Rough figures, taken from calculations and perturbed at random

At the approximate DFT-HSE06 level, the S_Si–S_Si complex in Si shows a pair binding energy (S_Si× + S_Si× -> (S_Si-S_Si)×, positive means attraction) of 2.13 eV.
According to approximate DFT-HSE06, the C_i–P_Si complex in 4H-SiC (P63mc, no. 186) has a pair binding energy (P_Si• + C_i′ -> (P_Si-C_i)×, positive means attraction) of 1.44 eV.
At the approximate DFT-HSE06 level, Mg on Hf's site next to Ti on Hf's site in HfO2 (Pca21) shows a pair binding energy (Mg_Hf′′ + Ti_Hf′ -> (Mg_Hf-Ti_Hf)′′′, positive means attraction) of -0.06 eV.